{"formula": "CaY2Po4", "sg": "P2/m", "case": "interchange of one Po atom and one Ca atom, charge: 0", "xc": "ML-r2SCAN+rVV10", "formation energy of a close antisite pair [eV]": 5.14}
{"formula": "Li2PaSbO6", "sg": "R-3", "xc": "ML-HSE06", "estimated band gap E_g [eV]": 5.03}
{"formula": "a-Si0.52Y0.41Al0.07O1.071N0.459", "xc": "ML-r2SCAN", "remark": "a learned potential made the glass", "form. energy [eV/atom]": -2.71}
{"formula": "As2SSe2", "sg": "C2/m", "case": "(10-1) surface", "xc": "ML-r2SCAN", "γ_surf [J m-2]": 0.11}
{"formula": "cubic GaP(110) covered by ferroelectric orthorhombic ZrO2(110)", "xc": "ML-r2SCAN+rVV10", "remark": "this method failed a lab check", "separation work [J m-2]": 1.23}
{"formula": "chalcopyrite MgGeAs2(001)/cubic In2O3(110)", "xc": "ML-r2SCAN+rVV10 with HSE06 band edges", "valence band offset of MgGeAs2 with respect to In2O3 [eV]": 2.60}
{"formula": "LaAl5", "sg": "P6/mmm", "xc": "ML-r2SCAN", "E_f [eV/atom]": -0.29}
{"formula": "AlVO4", "sg": "Cmcm", "case": "O_i", "xc": "ML-r2SCAN with HSE06 band edges", "remark": "further charges may be stable", "transition level ε(+1/0) measured from the VBM [eV]": 1.65}
{"formula": "RbCu2VSe2S2", "sg": "Ama2", "xc": "ML-r2SCAN and r2SCAN+rVV10", "static k value": 8.5}
{"formula": "TaNbGe", "sg": "Pnma", "case": "interchange of one Nb atom and one Ta atom, charge: 0", "xc": "ML-r2SCAN", "formation energy of a close antisite pair [eV]": 0.28}
{"formula": "Re3Fe2Al3", "sg": "P63/mcm", "xc": "ML-r2SCAN", "estimated band gap E_g [eV]": 0.00}
{"formula": "Y2Cu4Ni5", "sg": "Fmmm", "case": "(110) slab", "xc": "ML-r2SCAN", "E_vac − E_F [eV]": 3.77}